crystal  space group  case  functional  remark  donor level (+1/0) above Ev [eV]
GaSc3Te6  Cmc2_1  Ga-on-Te antisite defect  ML-HSE06  further charges may be stable  0.90
BaCaLi3N4P  P2_1  missing N atom  ML-DD-RSH-CAM  further charges may be stable  3.14
Ga2O5Si  Pnma  Si self-interstitial  ML-r2SCAN with HSE06 band edges  further charges may be stable  4.31
Ge(SeO3)2  Pa-3  Tb on Ge's site  ML-DD-RSH-CAM  further charges may be stable; 4f levels left out  1.47
CdGeN2  Pna2_1  Al at the Cd position  ML-r2SCAN with HSE06 band edges  further charges may be stable  2.23
MnS3Zn2  Cc  H at the S position  ML-HSE06  further charges may be stable  1.90
AlCu2InS4  I-4  vanadium at the Cu position  ML-r2SCAN with HSE06 band edges  further charges may be stable  1.89
Ca3OSi  Imma  Cl at the O position  ML-HSE06  further charges may be stable  0.54
CaF2  Pnma  Dy on Ca's site  ML-r2SCAN with HSE06 band edges  further charges may be stable; 4f levels left out  8.55
Fe2Ge2O7  C2/m  Cl at the O position  ML-r2SCAN with HSE06 band edges  further charges may be stable  3.47
P2Zn  P4_32_12  missing P atom  ML-r2SCAN with HSE06 band edges  further charges may be stable  0.88
AlPO4  P3121  N on O's site  ML-HSE06  further charges may be stable  1.34
Zn7P10  Fdd2  Cl on P's site  ML-HSE06  further charges may be stable  1.60
AlInSb2  R3m  Sn at the In position  ML-HSE06  further charges may be stable  1.10
N2PtSe2  C2/m  O at the N position  ML-HSE06  further charges may be stable  0.38
anticotunnite Cs2Se  -  K at the Cs position  ML-r2SCAN+rVV10 with HSE06 band edges  further charges may be stable  0.19
AgKSe4  P2_12_12_1  F at the Se position  ML-HSE06  further charges may be stable  0.48
C16H6AuCuF10N2  P1  missing C atom  ML-r2SCAN+rVV10 with HSE06 band edges  further charges may be stable  0.17
BaCu2O7Si2  P-62m  Ba-on-Cu antisite defect  ML-DD-RSH-CAM  further charges may be stable  3.44
Ca2HgO3  R-3m  missing O atom  ML-r2SCAN with HSE06 band edges  further charges may be stable  1.78
Ca3Ge2Mg  Pmc2_1  Al at the Mg position  ML-r2SCAN with HSE06 band edges  further charges may be stable  0.58
Mg3O6W  R-3  H interstitial  ML-r2SCAN with HSE06 band edges  further charges may be stable  3.79
Na2Se3Ti  P2_1/c  Na self-interstitial  ML-r2SCAN with HSE06 band edges  further charges may be stable  1.14
Ag2PSe3  P2_12_12_1  F at the Se position  ML-DD-RSH-CAM  further charges may be stable  0.91
Ag3AuSSe  I2_13  F at the S position  ML-r2SCAN with HSE06 band edges  further charges may be stable  0.96
CaO3Se  P2_1  W at the Ca position  ML-HSE06  further charges may be stable  3.26
Rb2LiBP2  C2/m  Ba on Rb's site  ML-r2SCAN+rVV10 with HSE06 band edges  further charges may be stable  2.19
Bi4O12Ti3  I-43d  Pm at the Bi position  ML-HSE06  further charges may be stable; 4f levels left out  0.59
zincblende MgTe  -  O at the Te position  ML-DD-RSH-CAM  further charges may be stable  0.33
MgSnN2  I-42d  O on N's site  ML-r2SCAN with HSE06 band edges  further charges may be stable  2.16
Na2AuSb  Cmcm  Sr on Na's site  ML-HSE06  further charges may be stable  0.69
AsMgPSn  I2_12_12_1  Eu at the Mg position  ML-r2SCAN+rVV10 with HSE06 band edges  further charges may be stable  0.52